Properties predicted by machine learning:

[ML-r²SCAN shifted to the HSE06 gap] monoclinic LiGeMoAuO6 (P2_1/m): refractive index at 589 nm = 2.27
[ML-r2SCAN] monoclinic Y2RuPd2 (C2): elastic constant (C66) = 37.0 GPa
[ML-r2SCAN] orthorhombic Sc3NS3 (Pnma): highest longitudinal phonon frequency at gamma = 687 cm-1
[ML-r2SCAN] Sr3Ca9Ni4O16 (R-3): electronic polarisability = 49.2 Å³ per formula unit
[ML-r2SCAN] hexagonal CaPt2In (P6_3/mmc): interband ε2 (1.25 eV) = 20.9
[ML-r²SCAN+rVV10 with HSE06 band edges] BaF2(110) (Fm-3m) deposited on B6O(01-12) (R-3m): conduction offset (film less substrate) = 1.41 eV
[ML-r²SCAN+U+rVV10] Cs2LiHgBr6 (P-3m1): highest plasma frequency = 1.52 eV
[ML-r2SCAN] monoclinic Rh4SnAs3 (Pm): reflectance (450 nm) = 48.6 %
[ML-r²SCAN+rVV10] monoclinic RbBiBr4 (C2/m): hole density of states mass = 5.0 m_e
[ML-HSE06] rhombohedral ZnCdSeS (R3m): birefringence = 0.035
[ML-r²SCAN shifted to the HSE06 gap] Y6Lu2Te3SeO24 (P1): efficiency of an ideal solar cell 0.5 μm thick by direct absorption = 0.3 %
[ML-r²SCAN+rVV10] rhombohedral Y8Ge3AsS3 (R-3m): interband ε2 (1.25 eV) = 12.4
[ML-r2SCAN] MgNi2B2 (C2/c): lowest plasmon = 18.5 eV
[ML-r2SCAN] TaFeC (P-62m): resistivity times mean free path along best axis = 20.1 ×10⁻¹⁶ Ω m²
[ML-r2SCAN] cubic MgMoZn2 (Fm-3m): permittivity at 633 nm (ε2) = 15.5
[ML-r2SCAN] rhombohedral In4B6O15 (R3): electron density of states mass = 0.56 m_e
[ML-r²SCAN+rVV10 shifted to the HSE06 gap] trigonal Ca2SeCl2 (P-3m1): estimated onset above band gap = 0.569 eV
[ML-r2SCAN] La2GaPt4Si3 (P-4m2): lowest plasma frequency = 2.41 eV
[ML-HSE06] orthorhombic Ca3WN4 (Pmn2_1): estimated least direct gap = 3.98 eV
[ML-r²SCAN+rVV10 shifted to the HSE06 gap] KHTe2O4 (I-42d): Abbe number = 21.9
[ML-r2SCAN] Y2MnAuC (P4/mmm): lowest plasma frequency = 2.89 eV
[ML-r2SCAN] rhombohedral La3Cd3SeN3O2 (R3m), at 300 K: frequency below which heat is carried (50%) = 51.2 cm-1
[ML-r²SCAN with HSE06 band edges] orthorhombic ZnSiAsP (I2_12_12_1), O at the As position, in the growth that favours it most (remark: further charges may be stable): formation energy with Fermi level at valence band top (charge +1) = 1.31 eV
[ML-r2SCAN] monoclinic Dy2PdTi (P2_1/m) (remark: 4f moments left out): net moment = 0.001 μB per atom